Source of all values: a machine-learned model estimating the named method's output, not calculations or measurements. Some random noise has been added.

Using surrogate HSE06, we find that the binding energy (drop in energy from two distant neutral defects to one neutral pair) for a defect pair in SiGe (F-43m) with one C atom in an interstitial position next to one Na atom in place of a host Si atom is 3.0 eV.
In surrogate HSE06, the binding energy (separated minus paired, all defects neutral) associated with silicon containing an interstitial S atom and interstitial Pd as nearest neighbours is 0.9 eV.
Here the pair stabilization energy (energy saved by combining two neutral defects into a neutral complex) for interstitial C adjacent to Br at a site normally held by Ge in germanium is given by surrogate HSE06 as 1.85 eV.
We report the surrogate HSE06 complex binding energy (sum of the two neutral formation energies minus that of the neutral pair) for a complex of substitutional Fe and an interstitial Co atom at nearest-neighbour separation in Ge (Fd-3m) as 1.49 eV.
Using surrogate HSE06, we find that the pairwise binding energy for Al occupying one Si site immediately neighbouring In occupying one Si site in SiGe, ordered as zinc blende (the real alloy is random) (remark: all defects neutral) is 0.21 eV.
Estimated defect-pair binding energy (all species neutral, positive for attraction) for the first-neighbour pair formed by Ag on a host lattice site and interstitial Au in Ge (surrogate HSE06): about 1.7 eV.
In this work, the pairing energy (isolated neutral defects minus neutral pair, positive if bound) for the nearest-neighbour pair of W substituting for Ge and W at a site normally held by Ge in germanium at the surrogate HSE06 level is 1.5 eV.
The table lists the surrogate HSE06 defect-defect binding energy for a complex of one N atom in place of a host Ge atom and an extra Al atom between lattice sites at nearest-neighbour separation in SiGe (F-43m) (remark: all defects neutral) as 3.5 eV.
In surrogate HSE06, the pair binding strength (energy by which the neutral pair lies below its separate neutral constituents) associated with a defect pair in SiGe (F-43m) with Al substituting for Ge next to the Y-on-Si substitution is about 0.59 eV.
In the case of a defect pair in Si with Ag occupying one Si site next to substitutional W (remark: all defects neutral), the pair binding energy from surrogate HSE06 is 0.4 eV.
